Surrogate-model predictions

compound  space group  case  functional  result
cubic Y2O3  -  Hf on the Y sublattice immediately neighbouring the B-on-Y substitution  ML-estimated HSE06  fixed-charge binding energy (q = +2) 0.11 eV
wurtzite ZnO  P63mc  N at an O site paired with Ta on the Zn site  ML-estimated HSE06  binding energy in the neutral charge state 2.43 eV
α-quartz SiO2  P3221  nearest-neighbor pair of Zr substituting for Si and Zn replacing a Si atom  surrogate HSE06  pair binding energy at total charge +1 0.58 eV
litharge-type SnO  -  Te substituting for O paired with a Sn interstitial  estimated HSE06  binding energy (positive if they attract) (Te_O(0) + Sn_i(+2) → Te_O–Sn_i(+2)) 0.16 eV
CuAu-I ordered InGaAs2  P-4m2  Fe_In-Zr_Ga pair, an ordered alloy  surrogate HSE06  binding energy associated with Fe_In(0) + Zr_Ga(+1) → Fe_In–Zr_Ga(+1) 0.12 eV
wurtzite GaN  -  1NN complex of substitutional Cl on the N site with Mg occupying one Ga site  ML-estimated HSE06  pair binding energy for a Fermi level at the conduction band's bottom 1.07 eV
cubic diamond (C)  -  substitutional Ga on the C sublattice paired with a Te atom occupying a C site  ML-predicted HSE06  energy released by the reaction Ga_C(-1) + Te_C(+1) → Ga_C–Te_C(0) 1.01 eV
Hf0.5Zr0.5O2 in hafnia's polar orthorhombic form, with Hf and Zr in alternate (001) planes  -  Hf vacancy and the La-on-Zr substitution on neighbouring sites  estimated HSE06  binding energy (positive if they attract) (La_Zr(-1) + v_Hf(-1) → La_Zr–v_Hf(-2)) 0.68 eV
hexagonal La2O3  P-3m1  Ba substituting for La next to a Li interstitial  estimated HSE06  charge-conserving binding energy for Ba_La(0) + Li_i(+1) → Ba_La–Li_i(+1) 0.19 eV
β-Ga2O3  -  first-neighbour pair formed by interstitial Ga and the Li_Ga substitutional defect  surrogate HSE06  binding energy (positive if they attract) (Fermi level at mid-gap) 4.16 eV
bixbyite In2O3  -  Mg on the In sublattice as a nearest neighbour of Se at a site normally held by O  estimated HSE06  binding energy (positive if they attract) (between neutral defects) 1.11 eV
polar orthorhombic HfO2  -  complex of substitutional B on the Hf sublattice and La on the Hf site  estimated HSE06  binding energy associated with B_Hf(-3) + La_Hf(-1) → B_Hf–La_Hf(-4) 0.1 eV
zinc-blende ZnTe  -  interstitial Te and substitutional Hf on the Zn site side by side  ML-estimated HSE06  binding energy associated with Hf_Zn(0) + Te_i(0) → Hf_Zn–Te_i(0) 0.71 eV
monoclinic ZrO2  P21/c  La on the Zr site paired with a Zr_O substitution  surrogate HSE06  binding energy, neutral complex from neutral partners 4 eV
orthorhombic Si2N2O  -  complex of substitutional Lu on the Si sublattice and P substituting for Si  ML-estimated HSE06  charge-neutral pair binding energy 5.3 eV
zinc-blende GaAs  F-43m  Nb on Ga's site next to interstitial Na  ML-predicted HSE06  binding energy (positive if they attract) (between neutral defects) 0.22 eV
bulk hexagonal BN  -  nearest-neighbor pair of a carbon atom at an interstitial site and niobium substituting for boron  estimated HSE06  binding energy (positive if they attract) (Nb_B(0) + C_i(-2) → Nb_B–C_i(-2)) 2.63 eV
3C-SiC  -  Pt on C's site next to interstitial N  ML-HSE06  binding energy with the Fermi level at mid-gap 1.86 eV
anatase TiO2  I41/amd  Cl_O-Na_i complex  ML-HSE06  pair binding energy at total charge +8 -0.53 eV
rock-salt MgO  -  In-on-Mg substitution with substitutional Y on the Mg site as its nearest neighbour  ML-estimated HSE06  binding energy at E_F = the conduction band's bottom 0.62 eV
zinc-blende SiGe  F-43m  complex of a B_Ge substitution and a P_Ge substitution, an ordered alloy  ML-predicted HSE06  binding energy when E_F lies at the conduction band's bottom 0.2 eV
zinc-blende GaP  -  nearest-neighbor pair of F on the P site and a B_Ga substitution  ML-estimated HSE06  binding energy (positive if they attract) (Fermi level at mid-gap) 0.6 eV
α-Al2O3  -  single Li atom replacing Al and C substituting for Al side by side  ML-HSE06  reaction energy gain for C_Al(+1) + Li_Al(-1) → C_Al–Li_Al(0) 1.65 eV
2H-MoS2  P63/mmc  nearest-neighbor pair of magnesium replacing a molybdenum atom and fluorine substituting for sulfur  ML-predicted HSE06  binding energy (positive if they attract) (F_S(+1) + Mg_Mo(-2) → F_S–Mg_Mo(-1)) 2.14 eV
wurtzite AlN  P63mc  Ga on Al's site next to interstitial Li  ML-estimated HSE06  binding energy of the pair in charge state +1 0.08 eV
rutile SnO2  P42/mnm  As_Sn-Mg_Sn pair  estimated HSE06  association energy for As_Sn(+1) + Mg_Sn(+1) → As_Sn–Mg_Sn(+2) 0.33 eV
ceria (CeO2)  -  Cl on O's site next to Li on Ce's site  ML-HSE06  binding energy (positive if they attract) (Cl_O(+1) + Li_Ce(-1) → Cl_O–Li_Ce(0)) 1.84 eV
diamond-cubic Ge  Fd-3m  Ca_Ge-P_Ge complex  ML-predicted HSE06  binding energy (positive if they attract) (Ca_Ge(0) + P_Ge(+1) → Ca_Ge–P_Ge(+1)) 0.91 eV
fluorite CaF2  -  Sr-on-Ca substitution with the V_Ca defect as its nearest neighbour  ML-estimated HSE06  binding energy of the neutral pair 0.53 eV
silicon  -  first-neighbour pair formed by In occupying one Si site and the Pd_Si substitutional defect  ML-estimated HSE06  binding energy (positive if they attract) (In_Si(-1) + Pd_Si(0) → In_Si–Pd_Si(-1)) 0.59 eV
β-Si3N4  -  Sn at a site normally held by Si as a nearest neighbour of one Ag atom in place of a host Si atom  surrogate HSE06  energy gain upon Ag_Si(0) + Sn_Si(0) → Ag_Si–Sn_Si(0) 0.17 eV